Estimates, from a fitted model

# ML-estimated volume per atom [Å³]; ML-estimated melting point [K]; ML-estimated Debye temperature [kelvins]; ML-estimated formation enthalpy [eV/atom]
MgSb (Fm-3m, #225): 27.0, 990, 250, -0.37
Co2NiH2: 7.18, 1000, 520, 0.01
Cs0.92K0.08V3Se2O12: 14.57, 870, 310, -1.9
VBaClO3 (Pnma, #62): 17.22, 1300, 290, -2.8
TbAlAu: 20.6, 1700, 250, -0.8
Ba3FeCoO6: 15.66, 1700, 320, -2.4
Ce2In16Sr7: 29.2, 1300, 200, -0.52
SmZnW2O8: 12.46, 1600, 350, -2.6
TlGeSe2: 27.6, 770, 140, -0.36
Al2H4O9SiSn: 9.24, 1300, 600, -2.3
CrFe(BO3)2: 8.89, 1600, 720, -2.3
LaFe3(AlO3)4: 9.90, 1800, 670, -2.8
Hf4O: 18.09, 2300, 260, -1.2
SrP2Te2: 28.3, 1100, 200, -0.74
Ag3.6Cu0.4CdSi2S7: 21.2, 1200, 230, -0.55
GaNi2BiO5: 11.85, 1600, 390, -1.5